Surrogate-model predictions

compound & functional & remark & work of separation (WoS) [J/m^2] \\
\hline
Ta(110)/tetragonal ZrO$_{2}$(001) & estimated r2SCAN+rVV10 & this method failed a lab check: work of separation & 2.59 \\
I41/amd Mo2N(001) on Im-3m Na(110) & estimated r2SCAN+rVV10 & - & 1.21 \\
R-3m Bi2Te3(0001) on F-43m GaP(111)B & estimated r2SCAN+rVV10 & - & 0.41 \\
Co$_{2}$FeAl(111)/InGaAs$_{2}$(100) [zincblende (110)] & estimated r2SCAN+rVV10 & this method failed a lab check: work of separation & 2.7 \\
RuB$_{2}$(110)/PtSn(10$\bar{1}$0) & estimated r2SCAN+rVV10 & - & 2.15 \\
I41/amd ThSiO4(100) on Cmcm CaSO4(100) & estimated r2SCAN+rVV10 & - & 1.33 \\
Na$_{3}$OCl(100)/Ge(100) & estimated r2SCAN+rVV10 & - & 1.39 \\
GaF$_{3}$(01$\bar{1}$2)/rhombohedral LaAlO$_{3}$(0001) & estimated r2SCAN+rVV10 & - & 1.27 \\
HfSi(210)/HfSiS(001) & estimated r2SCAN+rVV10 & - & 1.04 \\
I41/amd Sn(110) on P63/mmc BaAgP(10-12) & estimated r2SCAN+rVV10 & this method failed a lab check: work of separation & 1.19 \\
PtCoO$_{2}$(0001)/CrO$_{2}$(100) & estimated r2SCAN+rVV10 & - & 2.74 \\
Fd-3m SrPd2(111) on Pnma LaFeO3(110) & estimated r2SCAN+rVV10 & this method failed a lab check: work of separation & 1.93 \\
Ir(111)/LaPt$_{2}$(110) & estimated r2SCAN+rVV10 & - & 3.82 \\
BaBiO$_{3}$(010)/CsGeI$_{3}$(11$\bar{2}$0) & estimated r2SCAN+rVV10 & - & 0.76 \\
VRh$_{3}$(111)/ScNi$_{2}$(111) & estimated r2SCAN+rVV10 & - & 4.6 \\
Pm-3m MgAg(110) on Ia-3 Pr2O3(110) & estimated r2SCAN+rVV10 & this method failed a lab check: work of separation & 1.13 \\